Formula	Space group	Case	Theory	Remark	Ionization energy [eV]
(0001)-oriented Nd14O20S surface	P-3	-	ML-r²SCAN+U	4f levels left out	5.53
(112)-oriented Si3As4P12Au15 surface	P-1	-	ML-r²SCAN+rVV10	-	5.31
(11-20)-oriented Th2Zn6Y2O6S7 surface	P3m1	-	ML-r²SCAN	-	5.24
CsSmS2	R-3m	(10-14) surface	ML-r²SCAN	4f levels left out	4.55
(110)-oriented BiTlRb2 surface	P2_1/m	-	ML-r²SCAN+rVV10	-	2.41
(001)-oriented Sn4Rb4Te7SeI4 surface	C2	-	ML-r²SCAN+rVV10	-	5.48
BaGeAl4CS6	F-43m	(110) surface	ML-r²SCAN	-	5.11
BaCO3	Pbcm	(010) surface	ML-r²SCAN+rVV10	-	5.43
Ca3SbBO3	P63/mmc	(11-28) surface	ML-r²SCAN+rVV10	-	3.67
ScGa(LuO3)2	R-3	(10-11) surface	ML-r²SCAN	-	5.74
La3CuAs2Te2	Fdd2	(331) surface	ML-r²SCAN	-	4.26
(001)-oriented PdCuO3 surface	P-1	-	ML-r²SCAN	-	6.28
(010)-oriented ZrSm2PbO7 surface	P2/c	-	ML-r²SCAN	4f levels left out	6.26
(12-1)-oriented AuSr2SbO6 surface	P2_1/m	-	ML-r²SCAN	-	6.07
Li2CaSnS4	I-42m	(100) surface	ML-r²SCAN+rVV10	-	6.90
(100)-oriented TcVNiO7 surface	P2_13	-	ML-r²SCAN+U	-	8.18